Surrogate-model predictions

{"compound": "monoclinic hafnium oxide", "system": "complex formed by Y replacing Hf and vanadium at an interstitial site", "method": "estimated HSE06", "binding energy Eb (positive = bound) for Y_{Hf}′ + vanadium_{i}^{•••} → (Y_{Hf}–vanadium_{i})^{••} [eV]": 0.92}